Machine-learning estimates, not calculations

Calculations on an Ag₂BaGeS₄(110)/NaAlF₄(010) junction with ML-r2SCAN+rVV10 yield a work per unit area to separate the interface into two free surfaces of 0.27 J/m2.
With ML-r2SCAN+rVV10, we obtain for Fm-3m Cu(111) on Fm-3m GdSb(100) a work per unit area to separate the interface into two free surfaces of 1.86 J/m2.